Learned estimates of DFT results for possibly hypothetical materials (not calculations).

| compound | symmetry | functional | remark | result |
|---|---|---|---|---|
| Ni2NbGa | Fm-3m | ML-r2SCAN | - | interband ε2 at 1 eV 26.0 |
| Sc2Rh2Ga3Ge | Cm, monoclinic | ML-r2SCAN | - | minimum plasma frequency 3.78 eV |
| InSeF | C2/m, monoclinic | ML-r2SCAN+rVV10 shifted to the HSE06 gap | - | long-wavelength birefringence 0.28 |
| TiSe/AlGaN2(000-1) stack | - | ML-r2SCAN with HSE06 band edges | this method failed a lab check | Schottky barrier to the valence band 2.70 eV |